Estimates from a network trained on simulations for known or invented materials.

Ti5Mn4SnH4 in Cmmm was studied in ML-PBEsol, where its modulus of rigidity equals 66 GPa. Within ML-r²SCAN+rVV10, In6SiHg6SeS15 in C2/m, no. 12 is found to have a modulus of rigidity of 17.6 GPa. Within ML-r2SCAN, glassy AlSiON (22.7 at.% Al, 17.9 at.% Si, 38.6 at.% O and 20.8 at.% N) (remark: a learned potential made the glass) is found to have a formation energy E_f of -2.30 eV/atom. AgYbMo2O8 in P2/c, no. 13 was studied in ML-r2SCAN, where its electron band mass equals 31 m0. the In0.3125Ga0.6875Sb/Al0.0625Ga0.9375As0.1875Sb0.8125 interface, pseudomorphic on InAs(110) was studied in ML-HSE06+SOC (remark: this method failed a lab check), where its Ev(In0.3125Ga0.6875Sb) - Ev(Al0.0625Ga0.9375As0.1875Sb0.8125) equals 0.23 eV. ScFeCo2Ni4 in P-3m1, no. 164 was studied in ML-PBEsol, where its bulk modulus K equals 186 GPa. Within ML-r2SCAN, LaCuZrN2 in P4/mmm, no. 123 is found to have a predicted band-gap energy of 0.00 eV. Y7ScNb8O32 in C2, no. 5 was studied in ML-r2SCAN, where its electron band mass equals 4.6 m0. Within an ML model of a dielectric-dependent hybrid+SOC, the Ca0.5Pb0.5Zr0.5Ge0.5O3/CaZr0.5Ti0.5O3 interface, pseudomorphic on KTaO3(001) (remark: this method failed a lab check) is found to have an Ev(Ca0.5Pb0.5Zr0.5Ge0.5O3) - Ev(CaZr0.5Ti0.5O3) of 1.24 eV. amorphous Al62Pb28Si10 oxide was studied in ML-r2SCAN (remark: a learned potential made the glass), where its static dielectric constant equals 11.0. Within ML-r²SCAN+rVV10, AgScSe2 (10-10) on top of ZnV2O6 (10-1) (remark: this method failed a lab check) is found to have a separation work of 0.73 J/m2. Na2Y2NpS6 in Imm2, no. 44 was studied in ML-r²SCAN+rVV10, where its hole effective mass equals 7.6 m0.